# A fitted model's guesses for possibly hypothetical materials (not simulated directly)

* O4PRu (I4_1/a, no. 88), bismuth replacing ruthenium (Bi(Ru)), in the growth that favours it most: ML-r²SCAN with HSE06 band edges (remark: further charges may be stable) formation energy with the Fermi level at midgap 1.39 eV
* tetragonal AgMg2InSe4 (I-42m), Sm-for-Mg substitution, in the growth that favours it most: ML-r²SCAN+rVV10 with HSE06 band edges (remark: further charges may be stable) formation energy with the Fermi level at midgap 1.12 eV
* Al15As12P2Sb (P-1, no. 2), aluminum self-interstitial (Al(i)), in the growth that favours it most: ML-r²SCAN+rVV10 with HSE06 band edges (remark: further charges may be stable) formation energy with the Fermi level at midgap 2.60 eV
* Fe2O7Si2 (P1, no. 1), nitrogen replacing oxygen (N(O)), in the growth that favours it most: ML-r²SCAN with HSE06 band edges (remark: further charges may be stable) formation energy with the Fermi level at midgap 3.04 eV
* RuSi (P213), interstitial H, in the growth that favours it most: ML-r²SCAN with HSE06 band edges (remark: further charges may be stable) formation energy with the Fermi level at midgap 1.54 eV
* S3SiSr (C2/c, no. 15), calcium replacing strontium (Ca(Sr)), in the growth that favours it most: ML-r²SCAN with HSE06 band edges (remark: further charges may be stable) formation energy with the Fermi level at midgap 0.10 eV
* GaNa3O3 (P2_1/c, no. 14), gold replacing sodium (Au(Na)), in the growth that favours it most: ML-r²SCAN with HSE06 band edges (remark: further charges may be stable) formation energy with the Fermi level at midgap 1.05 eV
* MgCdSn2As4 (I-4), Sc on Mg's site, in the growth that favours it most: ML-r²SCAN+rVV10 with HSE06 band edges (remark: further charges may be stable) formation energy with the Fermi level at midgap 0.93 eV
* CaGe4O9 (P321, no. 150), germanium antisite on the calcium site (Ge(Ca)), in the growth that favours it most: ML-r²SCAN with HSE06 band edges (remark: further charges may be stable) formation energy with the Fermi level at midgap 1.32 eV
* Nb2Ru3Si2 (R3m, no. 160), vacant silicon site (Va(Si)), in the growth that favours it most: ML-r²SCAN with HSE06 band edges (remark: further charges may be stable) formation energy with the Fermi level at midgap 3.25 eV
* HgGa4P4Se (R3m), La on Hg's site, in the growth that favours it most: ML-r²SCAN with HSE06 band edges (remark: further charges may be stable) formation energy with the Fermi level at midgap 2.20 eV
* P2Se6Te (R3, no. 146), sulfur replacing selenium (S(Se)), in the growth that favours it most: ML-r²SCAN+rVV10 with HSE06 band edges (remark: further charges may be stable) formation energy with the Fermi level at midgap 0.03 eV
* AlBO3 (R-3c, no. 167), magnesium replacing aluminum (Mg(Al)), in the growth that favours it most: ML-r²SCAN with HSE06 band edges (remark: further charges may be stable) formation energy with the Fermi level at midgap -0.52 eV
* AcTaO4 (P2/c), Ac on Ta's site, in the growth that favours it most: ML-r²SCAN with HSE06 band edges (remark: further charges may be stable) formation energy with the Fermi level at midgap 1.58 eV
* Sn2O(SO4) (P-421c), In on Sn's site, in the growth that favours it most: ML-r²SCAN with HSE06 band edges (remark: further charges may be stable) formation energy with the Fermi level at midgap 0.94 eV
* H6InNO6P2 (P6_3mc, no. 186), vacant oxygen site (Va(O)), in the growth that favours it most: ML-r²SCAN with HSE06 band edges (remark: further charges may be stable) formation energy with the Fermi level at midgap 1.43 eV
* Ba2Ga2MgP4 (C2/m, no. 12), nitrogen replacing phosphorus (N(P)), in the growth that favours it most: ML-r²SCAN with HSE06 band edges (remark: further charges may be stable) formation energy with the Fermi level at midgap 1.56 eV
* BiO3Y3 (C2/m, no. 12), phosphorus replacing bismuth (P(Bi)), in the growth that favours it most: ML-r²SCAN with HSE06 band edges (remark: further charges may be stable) formation energy with the Fermi level at midgap -0.19 eV
* Ag2Au2S13Sc2Te4 (P-4m2, no. 115), rhodium replacing sulfur (Rh(S)), in the growth that favours it most: ML-r²SCAN with HSE06 band edges (remark: further charges may be stable) formation energy with the Fermi level at midgap 2.77 eV
* CdCo2O4 (P4_2/mbc, no. 135), samarium replacing cadmium (Sm(Cd)), in the growth that favours it most: ML-r²SCAN with HSE06 band edges (remark: further charges may be stable) formation energy with the Fermi level at midgap 1.09 eV
* AsBe2P3Sn2 (C2, no. 5), vacant beryllium site (Va(Be)), in the growth that favours it most: ML-r²SCAN with HSE06 band edges (remark: further charges may be stable) formation energy with the Fermi level at midgap 2.13 eV
* LuVO4 (I41/a), Cl on O's site, in the growth that favours it most: ML-r²SCAN with HSE06 band edges (remark: further charges may be stable) formation energy with the Fermi level at midgap 1.22 eV
* Cd3Mg2S4Te (I-4m2, no. 119), phosphorus replacing sulfur (P(S)), in the growth that favours it most: ML-r²SCAN+rVV10 with HSE06 band edges (remark: further charges may be stable) formation energy with the Fermi level at midgap 0.81 eV
* As3Ca3SbSrTi (C2/m, no. 12), vacant arsenic site (Va(As)), in the growth that favours it most: ML-r²SCAN with HSE06 band edges (remark: further charges may be stable) formation energy with the Fermi level at midgap 1.58 eV